{"compound": "Fe3TaIn2", "space_group": "Cmmm", "method": "ML-r2SCAN", "interband ε2 at 1.25 eV": 29.3}